Surrogate-model predictions

According to ML-HSE06, Se on the C sublattice paired with the K interstitial at nearest-neighbour distance in 3C-SiC [F-43m] has a binding energy (positive if they attract) (Se_C(+2) + K_i(+1) → Se_C–K_i(+3)) of -0.94 eV.

At the ML-predicted HSE06 level, a complex of P substituting for Hf and an extra, interstitial F atom in monoclinic HfO2 shows a neutral-state association energy of 3.86 eV.

According to ML-predicted HSE06, a complex of tantalum on the zirconium site and titanium on the zirconium site in monoclinic ZrO2 (remark: shallow levels aren't counted) has a CBM-referenced depth of ε(+2/+1) of 5 eV.

According to estimated HSE06, the first-neighbour pair formed by a vacancy on the O sublattice and one Cu atom in an interstitial position in alpha-Al2O3 [R-3c] has a neutral binding energy of 2.91 eV.

At the ML-predicted HSE06 level, the nearest-neighbour pair of one Si atom in place of a host N atom and the Na interstitial in wurtzite AlN shows a defect-pair binding energy for Si_N(+2) + Na_i(+1) → Si_N–Na_i(+3) of -0.43 eV.

According to estimated HSE06, the 1NN complex of F at a site normally held by N with the N vacancy in wurtzite GaN has a binding energy of the -1 complex of 0.88 eV.

At the ML-estimated HSE06 level, magnesium in place of one silicon atom beside cadmium substituting for silicon in beta-Si3N4 shows a binding energy of the complex formed via Cd_Si(-1) + Mg_Si(-1) → Cd_Si–Mg_Si(-2) of 0.05 eV.

At the ML-predicted HSE06 level, a vanadium interstitial paired with a N interstitial in diamond cubic Si (remark: shallow levels aren't counted) shows a (+1/0) level relative to the valence band maximum of 0.7 eV.

At the ML-predicted HSE06 level, a nearest-neighbor pair of strontium replacing a silicon atom and phosphorus replacing an oxygen atom in α-quartz SiO2 [P3221] (remark: shallow levels aren't counted) shows a (+2/+1) level measured from the valence band maximum of 1.84 eV.

According to ML-predicted HSE06, Nb on W's site next to interstitial Ni in 2H-WSe2 has a binding energy (positive if they attract) (Nb_W(-1) + Ni_i(0) → Nb_W–Ni_i(-1)) of 0.08 eV.

According to ML-HSE06, the Sn_Ga substitutional defect in the first coordination shell of the Sn-on-Zn substitution in crystalline InGaZnO4, with Ga and Zn ordered in rows has a binding energy (positive if they attract) (Sn_Ga(+1) + Sn_Zn(+2) → Sn_Ga–Sn_Zn(+3)) of -0.66 eV.

At the ML-HSE06 level, the N interstitial with N substituting for O as its nearest neighbour in β-Ga2O3 (remark: shallow levels aren't counted) shows a location of ε(0/-2) above the valence band edge of 3.58 eV.